Surrogate-model predictions for possibly hypothetical materials (not calculations).

When a-SiO2-La2O3-TiO2 (molar ratio 59.7:29.9:10.4) is calculated with ML-HSE (remark: a learned potential made the glass), the predicted gap with tail states is 5.09 eV.